Calculated results with some random noise added

At the approximate HSE06 level, a complex of a nitrogen atom occupying an oxygen site and a Zn_Ga substitution in InGaZnO4 (P2/m) (an ordered alloy) shows a fixed-charge binding energy (q = -1) of -0.29 eV.

At the approximate r²SCAN level, vanadium interstitial migration in titanium(IV) oxide (#136) (rutile, q = +5) (remark: In r2SCAN a form with the displaced host atom further from the guest, or the host further rearranged, lies up to 0.3 eV below the lowest compact form) shows a migration barrier (along [0 0 1]) of 0.16 eV.

At the approximate r2SCAN level, interstitial Au [+3] in SnO2 (P42/mnm) (rutile) shows a hopping barrier for long-range diffusion (along [0 0 1]) of 0.61 eV.

At the approximate HSE06 level, the nearest-neighbour pair of a single Al atom replacing Ga and Be at a site normally held by Ga in β-Ga2O3 (C2/m) shows a binding energy, neutral complex from neutral partners of -0.7 eV.

According to approximate HSE06, one Cu atom in an interstitial position adjacent to Zn occupying one Al site in α-Al2O3 (remark: Zn_Al–Cu_i can rearrange into a lower defect) has a charge-neutral pair binding energy of 7.94 eV.

According to approximate HSE06, the N_O-V_O pair in cubic Sc2O3 (Ia-3) (remark: at or just beyond a band edge in HSE06) has a transition level above valence band (-1/-2) of 5.47 eV.

According to approximate HSE06, the Al_La-Si_La complex in hexagonal La2O3 (P-3m1) has a charge transition level (+1/-1) below the conduction band minimum of 1.35 eV.

According to approximate HSE06, one C atom in place of a host N atom and O on the N sublattice on neighbouring sites in wurtzite AlN (P63mc) has a neutral binding energy of 3.98 eV.

At the approximate HSE06 level, Ca on Hf's site next to La on Hf's site in monoclinic HfO2 (P21/c) (remark: the host may rearrange around Ca_Hf–La_Hf(-1)) shows a -1/-3 thermodynamic level below the CBM of 4.09 eV.

At the approximate HSE06 level, Fe_In bound to a nearest-neighbour In vacancy [-3] in InP (zinc-blende, unpaired electrons: 5) shows a migration barrier (in all three dimensions) of 1.5 eV.

According to approximate HSE06, a vacancy left by a missing In atom with a vacancy on the As sublattice as its nearest neighbour in CuAu-I ordered InGaAs2 (an ordered alloy) (remark: v_In can rearrange into a lower defect) has a fixed-charge binding energy (q = 0) of 1.69 eV.

At the approximate HSE06 level, one F atom in place of a host O atom with one W atom in place of a host Hf atom as its nearest neighbour in Hf0.5Zr0.5O2 in hafnia's polar orthorhombic form, with Hf and Zr in alternate (001) planes shows a E(+1/0) − E_VBM of 4.59 eV.

According to approximate r2SCAN, Pd on interstitial sites carrying total charge +2 in HfSiO4 (zircon-type) has a long-range migration barrier (along [0 0 1]) of 0.86 eV.

According to approximate HSE06, Cl occupying one Se site as a nearest neighbour of substitutional N on the Se site in zinc-blende ZnSe (F-43m) has a binding energy (positive if they attract) (Cl_Se(+1) + N_Se(-1) → Cl_Se–N_Se(0)) of 0.15 eV.

At the approximate HSE06 level, the C_Si-C_Si complex in 3C-SiC shows a binding energy for E_F pinned at the valence band's top of -0.07 eV.

At the approximate HSE06 level, Si at a site normally held by Y and one Ge atom in place of a host Y atom on neighbouring sites in cubic Y2O3 shows a fixed-charge binding energy for Ge_Y(-1) + Si_Y(-1) → Ge_Y–Si_Y(-2) of 0.9 eV.

According to approximate HSE06, Ar migration by the interstitial mechanism in MgO (Fm-3m) (rock-salt, charge 0) has an energy barrier for diffusion (excluding formation) (in all three dimensions) of 0.97 eV.

According to approximate r2SCAN, gold migration by the interstitial mechanism in SrTiO3 (I4/mcm) (tetragonal, charge +3) (remark: r2SCAN's barrier changed by -0.31 eV from the smaller supercell to the larger, so it may not be converged in the cell's size) has an activation energy for migration (in all three dimensions) of 2.82 eV.

At the approximate r2SCAN level, B(i) in NiSi2 (Fm-3m) (fluorite-type) shows a rate-limiting migration barrier (at least along [1 0 0]) of 0.04 eV.

According to approximate HSE06, a complex of substitutional boron on the gallium sublattice and manganese substituting for gallium in wurtzite GaN has a binding energy of the 0 complex of -0.02 eV.

According to approximate r2SCAN, the +3 state of F on the O site paired with a O vacancy in tetragonal ZrO2 (remark: The guest and the vacancy have formal charges of one sign, so they may repel, and be kept together only by the definition) has a kinetic barrier to long-range diffusion (within the (0 0 1) plane) of 0.86 eV.

According to approximate HSE06, Al at a Ge site paired with a H interstitial in alpha-quartz GeO2 (P3121) has a pair binding energy at total charge 0 of 0.95 eV.

At the approximate r2SCAN level, the H interstitial in charge state +1 in ZrSiO4 (I41/amd) (zircon-type) shows a rate-limiting migration barrier (along [0 0 1]) of 0.49 eV.

According to approximate HSE06, S replacing a C atom in cubic diamond (C) has a 0/-1 transition level relative to the CBM (downward) of 0.02 eV.

According to approximate HSE06, the nearest-neighbour configuration of an extra H atom between lattice sites and an empty Ge lattice site in zinc-blende SiGe (an ordered alloy) (remark: v_Ge–H_i(0) can rearrange into a lower defect; v_Ge(-1) can rearrange into a lower defect) has a binding energy of the pair in charge state 0 of 2.33 eV.

At the approximate HSE06 level, Al on B's site next to O on N's site in bulk hexagonal BN shows a stabilization energy of the pair in Al_B(0) + O_N(0) → Al_B–O_N(0) of 1.85 eV.

According to approximate r2SCAN, interstitial He in TiC (Fm-3m) (rock-salt) has an activation energy for migration (in all three dimensions) of 0.42 eV.

At the approximate HSE06 level, one F atom in place of a host S atom immediately neighbouring Nb at a site normally held by Mo in bulk 2H-MoS2 shows a binding energy at E_F = the conduction band's bottom of 0.6 eV.

At the approximate HSE06 level, the nearest-neighbour pair of one N atom in place of a host O atom and Ti at a site normally held by In in bixbyite In2O3 shows a binding energy of the +2 complex of 0.92 eV.

According to approximate HSE06, the Au_Si-P_Si pair in diamond cubic Si has a pair binding energy at total charge +1 of 0.54 eV.

At the approximate r2SCAN level, P(i) with charge +1 in ZnTe (zinc-blende) shows a rate-limiting migration barrier (in all three dimensions) of 0.81 eV.

At the approximate HSE06 level, the +1 state of interstitially diffusing Cu in ZnO (wurtzite) shows a rate-limiting migration barrier (within the (0 0 1) plane) of 0.13 eV.